These calculated values have been blurred a little, so none is exact.

Applied to single-layer Bi2Te3 supported on Pt (100) (remark: the sheet didn't stay whole), approximate r2SCAN+rVV10 gives the unrelaxed interfacial cleavage energy as about 2.54 J/m^2.
The entry for crystalline MoTiN2 deposited on a-HfSiO4, interfacial oxygen 7 nm⁻² (remark: a learned potential made the glass) records the approximate DFT (r2SCAN) work of separation with slabs frozen at the interface geometry as about 2.3 J/m^2.
For crystalline Zr3W deposited on a-Al2O3 (remark: a learned potential made the glass), approximate DFT (r2SCAN) gives the work of separation with slabs frozen at the interface geometry as about 3.46 J/m^2.
When single-layer α-In2Se3 (octahedral In down) supported on Pt (110) is treated with approximate r2SCAN+rVV10, the unrelaxed interfacial cleavage energy is 1.9 J/m^2.
For crystalline Zr3AlC4 on amorphous HfO2 (remark: a learned potential made the glass), the work of separation with slabs frozen at the interface geometry at the approximate DFT (r2SCAN) level of theory is 2.83 J/m^2.
[approximate r2SCAN+rVV10] The unrelaxed interfacial cleavage energy for single-layer α-In2Se3 (octahedral In down) supported on V (110) (remark: the sheet didn't stay whole) is 5.5 J/m^2.
Result for crystalline MoZr deposited on a-HfO2, interfacial oxygen 7 nm⁻² (remark: a learned potential made the glass), approximate DFT (r2SCAN) level, work of separation with slabs frozen at the interface geometry: 3.16 J/m^2.
If you need the work of separation with slabs frozen at the interface geometry for largely disordered Zn deposited on a-Al2O3, interfacial oxygen 4.5 nm⁻² (remark: a learned potential made the glass), approximate DFT (r2SCAN) gives about 2.56 J/m^2.
Using approximate DFT (r2SCAN), we find that the work of separation with slabs frozen at the interface geometry for crystalline RhTa deposited on a-Al2O3 (remark: a learned potential made the glass) is about 2.8 J/m^2.
Estimated work of separation with slabs frozen at the interface geometry for crystalline Mo deposited on a-HfSiO4, interfacial oxygen 2 nm⁻² (remark: a learned potential made the glass) (approximate DFT (r2SCAN)): 1.44 J/m^2.
At the approximate DFT (r2SCAN) level, the work of separation with slabs frozen at the interface geometry for crystalline HfMoN2 deposited on a-Al2O3, interfacial oxygen 7 nm⁻² (remark: a learned potential made the glass) is 3.70 J/m^2.
Approximate DFT (r2SCAN) work of separation with slabs frozen at the interface geometry for crystalline TaTiN2 deposited on a-Al2O3, interfacial oxygen 4.5 nm⁻² (remark: a learned potential made the glass): about 4.1 J/m^2.
